SnAsSe homobilayer; ML-r2SCAN+rVV10 (remark: this method failed a lab check); separation energy per unit area: 0.310 J m-2
ZrSi2 homobilayer; ML-r2SCAN+rVV10 (remark: this method failed a lab check); separation energy per unit area: 0.411 J m-2
PdBr2 homobilayer; ML-r2SCAN+rVV10 (remark: this method failed a lab check); separation energy per unit area: 0.262 J m-2
NbCoTe4 homobilayer; ML-r2SCAN+rVV10 (remark: this method failed a lab check); separation energy per unit area: 0.365 J m-2
PtTiO3 homobilayer; ML-r2SCAN+rVV10 (remark: this method failed a lab check); separation energy per unit area: 0.454 J m-2
bilayer MnCe2S4; ML-r2SCAN+rVV10 (remark: this method failed a lab check); separation energy per unit area: 0.353 J m-2
Ta2FeS6 homobilayer; ML-r2SCAN+rVV10 (remark: this method failed a lab check); separation energy per unit area: 0.330 J m-2
VOBr2 homobilayer; ML-r2SCAN+rVV10 (remark: this method failed a lab check); separation energy per unit area: 0.235 J m-2
HfTe3 homobilayer; ML-r2SCAN+rVV10 (remark: this method failed a lab check); separation energy per unit area: 0.381 J m-2
Nb2Se3 homobilayer; ML-r2SCAN+rVV10 (remark: this method failed a lab check); separation energy per unit area: 0.373 J m-2
bilayer CaPSe3; ML-r2SCAN+rVV10 (remark: this method failed a lab check); separation energy per unit area: 0.215 J m-2
bilayer Nb2NiTe6; ML-r2SCAN+rVV10 (remark: this method failed a lab check); separation energy per unit area: 0.356 J m-2
CrI3 bilayer (space group No. 12); ML-r2SCAN+rVV10 (remark: this method failed a lab check); separation energy per unit area: 0.212 J m-2
bilayer TaPd2Te2; ML-r2SCAN+rVV10 (remark: this method failed a lab check); separation energy per unit area: 0.374 J m-2
MoCoTeO6 homobilayer; ML-r2SCAN+rVV10 (remark: this method failed a lab check); separation energy per unit area: 0.543 J m-2
PbBi2S4 homobilayer; ML-r2SCAN+rVV10 (remark: this method failed a lab check); separation energy per unit area: 0.280 J m-2
CaHfBr6 homobilayer; ML-r2SCAN+rVV10 (remark: this method failed a lab check); separation energy per unit area: 0.204 J m-2
bilayer GeSb2S4; ML-r2SCAN+rVV10 (remark: this method failed a lab check); separation energy per unit area: 0.304 J m-2
ZnAl2Se4 homobilayer; ML-r2SCAN+rVV10 (remark: this method failed a lab check); separation energy per unit area: 0.323 J m-2
PdPS homobilayer; ML-r2SCAN+rVV10 (remark: this method failed a lab check); separation energy per unit area: 0.440 J m-2
TiSe2 homobilayer; ML-r2SCAN+rVV10 (remark: this method failed a lab check); separation energy per unit area: 0.329 J m-2
bilayer HfGeSe4; ML-r2SCAN+rVV10 (remark: this method failed a lab check); separation energy per unit area: 0.310 J m-2
bilayer GeBi2Te4; ML-r2SCAN+rVV10 (remark: this method failed a lab check); separation energy per unit area: 0.314 J m-2
MnBi2Se4 homobilayer; ML-r2SCAN+rVV10 (remark: this method failed a lab check); separation energy per unit area: 0.296 J m-2
Bi2Te2Se homobilayer; ML-r2SCAN+rVV10 (remark: this method failed a lab check); separation energy per unit area: 0.294 J m-2
LiIO3 homobilayer; ML-r2SCAN+rVV10 (remark: this method failed a lab check); separation energy per unit area: 0.523 J m-2
ScHCl homobilayer; ML-r2SCAN+rVV10 (remark: this method failed a lab check); separation energy per unit area: 0.232 J m-2
AuCoTe5 homobilayer; ML-r2SCAN+rVV10 (remark: this method failed a lab check); separation energy per unit area: 0.527 J m-2
bilayer ThNI; ML-r2SCAN+rVV10 (remark: this method failed a lab check); separation energy per unit area: 0.277 J m-2
FeS homobilayer; ML-r2SCAN+rVV10 (remark: this method failed a lab check); separation energy per unit area: 0.329 J m-2
HfTiSe4 homobilayer; ML-r2SCAN+rVV10 (remark: this method failed a lab check); separation energy per unit area: 0.306 J m-2
Zn(OH)2 homobilayer; ML-r2SCAN+rVV10 (remark: this method failed a lab check); separation energy per unit area: 0.530 J m-2